Output of a DFT surrogate for materials that may not exist:

Calculations on Cd₃Cu₆Si₃Se₈S₄ (space group C2) with ML-r²SCAN+rVV10 yield a static permittivity of 10.5.
With ML-r²SCAN and r²SCAN+rVV10, we obtain for Ca4H2Pb2C3O12 (space group Pmc21) a static permittivity of 15.3.
With ML-HSEsol, we obtain for Cr₄Hf₅SiO₁₈ (space group P1̄) a static permittivity of 16.4.
With ML-HSEsol, we obtain for MgIn₄Te₇ (space group P1) a static permittivity of 10.8.
With ML-r²SCAN+U and HSE06, we obtain for AlAsO₄ (space group Pmmn) a static permittivity of 8.9.
With ML-r²SCAN, with PBEsol+U's ε∞, we obtain for Ba₂CrNbO₆ (space group P6₃/mmc) a static permittivity of 29.8.
Calculations on BaTb2S4 (space group I41/amd) with ML-HSE06 yield a static permittivity of 14.0.
Calculations on Sr₂NdGaO₆ (space group Cmmm) with ML-r2SCAN yield a static permittivity of 26.2.
With ML-HSEsol, we obtain for BeCd₃O₄ (space group Amm2) a static permittivity of 10.5.
With ML-r²SCANh, we obtain for CuTe₂Cl (space group Cmce) a static permittivity of 14.1.
With ML-r²SCAN and r²SCAN+rVV10, we obtain for RaLu₃AgOF₁₀ (space group P4/nmm) a static permittivity of 10.4.
With ML-r2SCAN, we obtain for β-HfF₄ a static permittivity of 10.5.
With ML-r2SCAN, we obtain for NaTaN₂ (space group Pmmn) a static permittivity of 53.6.
With ML-r2SCAN, we obtain for Si5Ag10Sn3Ge2S20 (space group P-1) a static permittivity of 16.5.
With ML-r2SCAN, we obtain for YZnO₄Br (space group C2/m) a static permittivity of 11.5.
Calculations on Ga3S4 (space group Pnnm) with ML-r2SCAN yield a static permittivity of 11.1.